Predictions of a model fitted to DFT for possibly hypothetical materials (not calculations).

With ML-r²SCAN+rVV10, we obtain for the (102) surface of MgTeAsP [I212121] an ionization potential of 5.09 eV.
Calculations on Hf₂Mg₂Ti₄MnS₁₂(100) [No. 5] with ML-r²SCAN+rVV10 yield a work function of 4.39 eV.
With ML-r²SCAN+rVV10, we obtain for orthorhombic LaLuO₃ (100) on a hexagonal MoSe₂ (0001) substrate (remark: this method failed a lab check) a work of separation of 0.43 J/m².
Calculations on Zr2Ti3Cu15Ir4 [I4/mmm] with ML-DFT (r2SCAN) yield a plasma frequency of 3.07 eV.
With ML-r²SCAN+rVV10, we obtain for amorphous Y₀.₆Si₀.₂Nb₀.₂O₁.₈ (remark: a learned potential made the glass) a density of 4.72 g/cm³.
Calculations on Ac₄Mg₃Te₆Se₂ [No. 139] with ML-r²SCAN, quasi-harmonic to first order yield a mean linear thermal expansion at 300 K by r2SCAN of 15.6 10⁻⁶/K.
Calculations on amorphous aluminum titanium oxynitride (Ti/(Al+Ti) = 0.25, N/(N+O) = 0.56) with ML-r²SCAN+rVV10 (remark: a learned potential made the glass) yield a formation energy of -2.18 eV/atom.
With ML-r²SCAN+rVV10, we obtain for Sr₂Mg₁₇CuBS₂₁ [No. 143] a predicted band gap of 2.19 eV.
With ML-DFT (r2SCAN), we obtain for Hf₆N₅ [No. 123] a shear modulus of 121 GPa.
Calculations on K₂SnO₂ [No. 19] with ML-DFT (r2SCAN) yield an electronic permittivity of 3.49.
Calculations on K₂Li₄AsP(110) [No. 25] with ML-DFT (r2SCAN) yield a surface energy of 0.43 J/m2.
With ML-DFT (r2SCAN), we obtain for Al in dilute solid solution in body-centered tetragonal In a heat of solution from its element of 0.55 eV.
Calculations on the P_Sb defect in Sr₂MgBiSb [No. 36] with ML-hybrid DFT (HSE06) (remark: further charges may be stable) yield a transition level above valence band (0/-1) of 1.51 eV.
Calculations on TiO₂ (112) [I4₁/amd] on a tetragonal AgGaS₂ (110) substrate with ML-r²SCAN+rVV10 (remark: this method failed a lab check) yield a work of separation of 0.66 J/m².
Calculations on CaTiSiF₂(0001) [No. 156] with ML-DFT (r2SCAN) yield an ionization potential of 3.40 eV.
Calculations on a tetragonal Mo₅Si₃ (110) contact to t-ZrO₂ (100) with ML-r²SCAN+rVV10 with HSE06 band edges (remark: this method failed a lab check) yield an electron barrier of 1.60 eV.
With ML-r²SCAN+U, we obtain for Mo(BF₄)₂ [No. 62] a hole mass of 32.2 m_e.
With ML-PBEsol+U, we obtain for Mg₃NiFe₂O₄(BO₃)₂ [No. 55] a static dielectric constant of 11.8.
Calculations on amorphous Sr48Si40N7Ti5 oxide with an ML model of a learned potential yield a density of 3.68 g/cm³.
With ML-r²SCAN, quasi-harmonic to first order, we obtain for Ti₂Cu₃Ga₅ [No. 35] a mean linear thermal expansion at 300 K by r2SCAN of 14.1 10⁻⁶/K.
Calculations on tetragonal Ca₂ZnN₂ (001) covered by rhombohedral MoS₂ (0001) with ML-r²SCAN+rVV10 with HSE06 band edges yield a valence offset (film less substrate) of -0.71 eV.
With ML-HSE06 + SOC, we obtain for the interface of InₓGa₁₋ₓN (x = 0.25) with ZnO, (101̄0) orientation, at the in-plane lattice constant of ZnO (remark: this method failed a lab check) an electron barrier from the first layer into the second of 0.25 eV.
Calculations on the (011) surface of SbO(AsO₄) [No. 62] with ML-DFT (r2SCAN) yield an ionization potential of 7.95 eV.
With an ML model of a learned potential, we obtain for amorphous Se₀.₄₆Ge₀.₃Ga₀.₁₅As₀.₀₉ a density of 4.72 g/cm³.
With ML-r²SCAN with HSE06 band edges, we obtain for the Sr_Ag defect in Ag₂MgSiSe₃S [No. 8] (in the growth limit that most favours this defect) (remark: further charges may be stable) a formation energy with Fermi level in mid gap of 1.60 eV.
Calculations on BaAgIn2 [Cmcm] with ML-DFT (r2SCAN) yield a plasma frequency of 3.75 eV.
Calculations on Ba₂CuGaS₄(100) [No. 11] with ML-DFT (r2SCAN) yield an ionization potential of 4.31 eV.
Calculations on LaCaAuP2 [C2] with ML-DFT (r2SCAN) (remark: without LO-TO splitting) yield a highest zone-center phonon of 305 cm-1.
Calculations on Rb₃Ca₂MnF₉ [No. 164] with ML-r²SCAN+U yield a hole mass of 25.1 m_e.
Calculations on PbU₂Se₅ [No. 14] with ML-r²SCAN+rVV10 yield a hole mass of 5.1 m_e.
With ML-HSE06 + SOC, we obtain for the interface of In₀.₀₆₂₅Al₀.₉₃₇₅As₀.₀₆₂₅P₀.₉₃₇₅ with Al₀.₂₅Ga₀.₇₅As₀.₁₂₅P₀.₈₇₅, (001) orientation, at the in-plane lattice constant of GaAs (remark: this method failed a lab check) a hole barrier from the first layer into the second of -0.45 eV.
Calculations on the V_P⁰ defect in Mn₃PS₈ [No. 166] (P-rich growth conditions) with ML-r²SCAN+rVV10 yield a formation energy of 3.41 eV.